Surrogate-model predictions

1. zinc-blende Si0.5Ge0.5 [No. 216], complex of substitutional cadmium on the germanium site and substitutional tin on the germanium site, ordered arrangement of the alloy atoms: ML-predicted HSE06 (remark: shallow levels aren't counted) acceptor ionization energy (-/0) 0.25 eV
2. diamond cubic Si [Fd-3m], Au on Si's site next to Au on Si's site: surrogate HSE06 (remark: shallow levels aren't counted) (0/+) level relative to the valence band maximum 0.07 eV
3. monoclinic HfO2 [P21/c], Ta on Hf's site next to interstitial Na: surrogate HSE06 (remark: shallow levels aren't counted) (+/2+) level relative to the valence band maximum 4.25 eV
4. corundum (aluminum(III) oxide), complex of substitutional hafnium on the aluminum site and substitutional indium on the aluminum site: ML-HSE06 (remark: shallow levels aren't counted) (-/+) level relative to the valence band maximum 6.41 eV
5. zinc-blende ZnTe, complex of substitutional silicon on the zinc site and substitutional strontium on the zinc site: ML-HSE06 (remark: shallow levels aren't counted) (0/2+) level relative to the valence band maximum 1.23 eV
6. HfZrO4 [Pc], Al on Hf's site next to P on Hf's site, an ordered alloy: surrogate HSE06 (remark: shallow levels aren't counted) (4-/2-) level relative to the valence band maximum 5.09 eV
7. quartz (silicon(IV) oxide) [No. 154], complex of fluorine in an interstitial position and nitrogen in an interstitial position: ML-predicted HSE06 (remark: shallow levels aren't counted) (2-/-) level relative to the valence band maximum 4.99 eV
8. rutile titanium(IV) oxide, complex of substitutional barium on the titanium site and substitutional hafnium on the titanium site: ML-HSE06 (remark: shallow levels aren't counted) (0/+) level relative to the valence band maximum 0.36 eV